# Surrogate-model predictions for known or invented materials (not calculations)

| formula | theory | work of adhesion W_adh for rigid separation [J/m^2] |
|---|---|---|
| antimony(01-12)/1L-WSSe (Se side down) junction | ML-r2SCAN+rVV10 | 0.35 |